# Neural-network predictions for materials that may not exist (not simulated directly)

crystal & space group & functional & remark & result \\
\hline
junction between In0.1875Al0.8125As0.9375Sb0.0625 and In0.8125Al0.0625Ga0.125As0.5P0.5, strained to InP (001) & - & ML-HSE06 + SOC & this method failed a lab check & conduction band discontinuity ΔE_c (positive if higher in In0.8125Al0.0625Ga0.125As0.5P0.5) -0.64 eV \\
Ga in an hcp Co matrix (T = 800 K) & - & ML-r²SCAN & - & intergranular segregation free energy -0.17 eV \\
junction between β-In0.25Al0.75GaO3 and β-Ga0.5Al1.5O3, strained to β-Al0.5In0.5GaO3 (010) & - & an ML model of a dielectric-dependent hybrid + SOC & this method failed a lab check & valence band discontinuity ΔE_v (positive if higher in β-Al0.75In0.25GaO3) 0.17 eV \\
YPt2(110) (Fd-3m)/Cu2HgSiS4(010) (Pmn21) interface & - & ML-r2SCAN+rVV10 with HSE06 band edges & this method failed a lab check & n-type barrier height 0.61 eV \\
Zr(10-10) (P63/mmc)/LaCuO2(01-12) (R-3m) interface, coincidence cell 2 & - & ML-r2SCAN+rVV10 with HSE06 band edges & this method failed a lab check & n-type barrier height 1.06 eV \\
1L SnSe2 in contact with Mo(110) & - & ML-r2SCAN+rVV10 with HSE06 band edges & this method failed a lab check & n-type barrier height 0.49 eV \\
CrFeRhAu intermetallic & F-43m & ML-r²SCAN & - & ħω_p 3.92 eV \\
P63/mmc RhTe(10-10) on F-43m AlAs(110) & - & ML-r2SCAN+rVV10 with HSE06 band edges & this method failed a lab check & n-type barrier height 0.93 eV \\